These calculated values have been blurred a little, so none is exact.

For reference, the approximate r²SCAN energy of an interstitial in bulk Ge relative to the main interface site for interstitial Cu at the Ge/Si0.25Ge0.75(001) interface (1.59×10¹⁴ cm⁻²) (remark: another sort of site lies lower; the alloy is an ordered stand-in) is 0.1 eV.
The energy change on moving the impurity from the main interface site to a substitutional site in the first silicon atomic layer for a substitutional Sb impurity (Ge or Si site) at the Si0.75Ge0.25-on-Si(110) interface (1.19×10¹⁴ cm⁻²) (remark: the alloy is an ordered stand-in), according to approximate HSE, is 0.0 eV.
For substitutional Ga on Ge or Si sites at the Ge/Si0.25Ge0.75(001) interface (1.59×10¹⁴ cm⁻²) (remark: the alloy is an ordered stand-in), the energy on the substitutional site in the interior of Ge relative to the main interface site at the approximate r²SCAN level of theory is -0.04 eV.
Based on approximate r²SCAN, the energy on the substitutional site in the interior of Ge relative to the main interface site for In in place of Ge or Si at the interface of Si0.5Ge0.5 on Ge(001) (1.55×10¹⁴ per cm²) (remark: the alloy is an ordered stand-in) is estimated at about -0.1 eV.
Approximate r²SCAN predicts the energy at the P site in bulk InP relative to the main interface site for As- or P-site Sb at the In0.5Ga0.5As-on-InP(001) interface (1.43×10¹⁴ cm⁻²) to be 0.1 eV.
We consider Ga- or In-site Mn at the In0.25Ga0.75As-on-GaAs(001) interface (1.56×10¹⁴ cm⁻²), for which the approximate r²SCAN energy at the Ga site in bulk In0.25Ga0.75As relative to the main interface site is about -0.05 eV.
